{"formula": "Ca₆Sc₂TeSe₇", "sg": "No. 51", "xc": "ML-r2SCAN", "product of resistivity and electron mean free path along the most favourable axis [×10⁻¹⁶ Ω m²]": 30}
{"formula": "In₄FeGeN₂", "sg": "No. 187", "xc": "ML-r2SCAN", "DOS(EF) [per eV per atom]": 0.26}
{"formula": "La₂TiCuNi₅Ge₄", "sg": "No. 8", "xc": "ML-r2SCAN", "DOS at EF with SOC [per eV per atom]": 0.61}
{"formula": "Rh₁₄Cr₁₁Sn₃", "sg": "No. 12", "xc": "ML-r2SCAN", "magnetization [T]": 0.01}
{"formula": "Ag4ZnAl2", "sg": "R-3m", "xc": "ML-r2SCAN", "B [GPa]": 97}
{"formula": "Zn₃Sn₄Pd₂Pt₅", "sg": "No. 139", "xc": "ML-r2SCAN", "unscreened intraband plasma energy [eV]": 5.2}
{"formula": "CaPtTeO₆", "sg": "No. 149", "xc": "ML-r2SCAN", "∂Eg/∂p [meV/GPa]": 17}
{"formula": "CaMg₃Cd₄O₈", "sg": "No. 121", "xc": "ML-r2SCAN", "heat capacity per unit mass at constant volume and 298 K [J g⁻¹ K⁻¹]": 0.47}